At the ML-r2SCAN meta-GGA level, K2Cu5V5(001) [Pmmm] shows a surface energy of 0.20 J/m².

At the ML-r2SCAN meta-GGA level, VCr4As3S(111) [C2/m] shows a surface energy of 1.08 J/m².

According to ML-r2SCAN meta-GGA, BaAgAl2(01-18) [R-3m] has a surface energy of 0.73 J/m².

According to ML-r2SCAN+rVV10, the (010) surface of YHoTeSeS [Pca21] has a surface energy of 0.56 J/m².